Estimates from a network trained on simulations for materials that may not exist (not simulated directly):

With ML-r2SCAN+rVV10, we obtain for amorphous titanium strontium oxide (Sr/(Ti+Sr) = 0.49) (remark: a learned potential made the glass) a formation energy of -3.37 eV/atom.